Estimates from a network trained on simulations for real and hypothetical materials (not simulated directly):

crystal, symmetry, functional, result
SiTa₂O₆F₂, P3̄, ML-r2SCAN+rVV10, DOS effective mass m_d* of the conduction band 4.3 mₑ
Sr₂Cu(VO₄)₂, C2/m, ML-r2SCAN and HSE06, highest longitudinal-optic (LO) polar mode frequency 972 cm^-1